Q: What does ML-r²SCAN with spin–orbit coupling give for K3Eu2YO6 (C2/m, monoclinic)?
A: The r2SCAN gap with the coupling is 0.63 eV.